Estimated by a model fitted to DFT

Crystal  Symmetry  Case  Theory  Remark  Transition level above valence band (+5/+3) [eV]
monoclinic HfO2  P21/c  Ag on Hf's site next to Se on O's site  ML-estimated DFT-HSE06  shallow levels aren't counted  0.85